{"formula": "silicon(IV) oxide", "sg": "Cc, monoclinic", "case": "carbon on the oxygen site", "xc": "ML-HSE06 hybrid DFT", "remark": "further charges may be stable", "charge-state transition level (+1/0) referenced to the VBM [eV]": 2.09}